Estimated by a model fitted to DFT

According to surrogate r²SCAN+rVV10, Pm-3m YbHg(111) on Pm-3m YbIn(111) has a work of separation of 2.28 J/m².
At the surrogate r²SCAN+rVV10 level, P6_3/mcm Sc5Ge3 (0001) deposited on Pm-3m ScPt (111) shows a work of separation of 3.45 J/m².
According to surrogate r²SCAN+rVV10, Ibam silicon diselenide (010) deposited on Pa-3 platinum diphosphide (100) has a work of separation of 0.45 J/m².
According to surrogate r²SCAN+rVV10, I4_1/a CaZnF4 (112) deposited on R-3m RbDyO2 (10-14) has a work of separation of 0.9 J/m².
At the surrogate r²SCAN+rVV10 level, Pm-3m ruthenium aluminide (110) deposited on Pnma Sr3GeO (100) (remark: this method failed a lab check: work of separation) shows a work of separation of 1.37 J/m².
At the surrogate r²SCAN+rVV10 level, P4_132 Ta3Al2C (110) deposited on P6_3/mmc titanium monoselenide (10-10) shows a work of separation of 2.59 J/m².
At the surrogate r²SCAN+rVV10 level, P2_1/c molybdenum dioxide (100) deposited on I4/mcm Ta2Ni (110) shows a work of separation of 3.59 J/m².
According to surrogate r²SCAN+rVV10, C2/m Hf2Te (001) deposited on Pm-3m TbZn (110) has a work of separation of 1.72 J/m².
At the surrogate r²SCAN+rVV10 level, Fm-3m silver (100) deposited on Pm-3m cobalt aluminide (100) shows a work of separation of 3.73 J/m².
At the surrogate r²SCAN+rVV10 level, Pnma YF3(101) on P63/mmc TlInS2(0001) shows a work of separation of 0.28 J/m².
At the surrogate r²SCAN+rVV10 level, iridium (001)/Hf-ended hafnium diboride (0001) (remark: this method has passed no lab check, and failed one on pairs that react) shows a work of separation of 7.08 J/m².
At the surrogate r²SCAN+rVV10 level, Pnma dicobalt silicide (001) deposited on I4/mcm cobalt distannide (110) shows a work of separation of 2.55 J/m².
At the surrogate r²SCAN+rVV10 level, Fd-3m ZrW2 (100) deposited on P6/mmm NdGa2 (10-12) shows a work of separation of 3.62 J/m².
According to surrogate r²SCAN+rVV10, P21212 Pd7Se4(100) on Pnma HfSi(210) has a work of separation of 3.02 J/m².
At the surrogate r²SCAN+rVV10 level, P6/mmm LaCu2 (10-11) deposited on P4/nmm strontium hydride bromide (001) (remark: this method failed a lab check: work of separation) shows a work of separation of 0.33 J/m².
According to surrogate r²SCAN+rVV10, Fm-3m cobalt (110) deposited on I-42d copper gallium telluride (110) (remark: this method failed a lab check: work of separation) has a work of separation of 2.23 J/m².
According to surrogate r²SCAN+rVV10, Im-3m Ir3Ge7 (100) deposited on Fm-3m PaAs (100) has a work of separation of 2.13 J/m².
According to surrogate r²SCAN+rVV10, Im-3m cesium (100) deposited on P6_3/mmc rhenium (0001) has a work of separation of 0.91 J/m².
According to surrogate r²SCAN+rVV10, tin (100)/CoO-ended PtCoO2 (01−11) (remark: this method has passed no lab check, and failed one on pairs that react) has a work of separation of 1.93 J/m².
According to surrogate r²SCAN+rVV10, Pmmn ruthenium diboride (001) deposited on P4_2/mnm tin dioxide (100) (remark: this method failed a lab check: work of separation) has a work of separation of 1.91 J/m².
According to surrogate r²SCAN+rVV10, I4_1md tantalum arsenide (001) deposited on F-43m NiMnSb (111) has a work of separation of 3.09 J/m².
At the surrogate r²SCAN+rVV10 level, P4/mbm potassium tetrafluoroaluminate (001) deposited on I4/mcm tribarium silicate (001) shows a work of separation of 0.87 J/m².
According to surrogate r²SCAN+rVV10, P-6m2 niobium nitride (10-11) deposited on Pna2_1 bismuth indate (100) (remark: this method failed a lab check: work of separation) has a work of separation of 3.06 J/m².
At the surrogate r²SCAN+rVV10 level, P6_3/mmc cobalt (10-10) deposited on Cmcm nickel monoboride (010) shows a work of separation of 3.53 J/m².
According to surrogate r²SCAN+rVV10, P6/mmm MgB2(10-10) on Fm-3m Au(110) has a work of separation of 2.41 J/m².
According to surrogate r²SCAN+rVV10, P2_13 iron monosilicide (110) deposited on P2_1/m hafnium trisulfide (001) has a work of separation of 0.97 J/m².
At the surrogate r²SCAN+rVV10 level, Im-3m potassium (100) deposited on I4/mcm Cr5B3 (001) shows a work of separation of 1.15 J/m².
According to surrogate r²SCAN+rVV10, P6/mmm aluminum diboride (10-12) deposited on P4/mmm NbRu (110) has a work of separation of 4.25 J/m².
At the surrogate r²SCAN+rVV10 level, P4_2/mnm dititanium nitride (111) deposited on I4_1/a BaAu2O4 (112) (remark: this method failed a lab check: work of separation) shows a work of separation of 5.82 J/m².
According to surrogate r²SCAN+rVV10, P2_1/c Pt5Se4 (001) deposited on I4_1/a calcium tungstate (112) (remark: this method failed a lab check: work of separation) has a work of separation of 0.46 J/m².
At the surrogate r²SCAN+rVV10 level, Fd-3m LuRh2 (100) deposited on Fm-3m neodymium monotelluride (100) shows a work of separation of 2.17 J/m².
According to surrogate r²SCAN+rVV10, Fm-3m dysprosium dihydride (111) deposited on Pm-3m LuMg (100) has a work of separation of 1.52 J/m².